# Machine-learning estimates (not simulated directly)

[ML-DFT-PBEsol] Li15Mg9Pd11AgGe12 [#156]: bulk modulus = 83 GPa
[ML-DFT (r2SCAN)] AuSiAs [C2]: static permittivity = 21.0
[ML-r²SCAN+rVV10] non-crystalline B17P73N10 (mass density 2.802 g cm⁻³) (remark: a learned potential made the glass): Young's modulus = 151 GPa
[ML-DFT (r2SCAN)] SrMgSi [#194] (remark: without LO-TO splitting): top optical phonon = 310 cm-1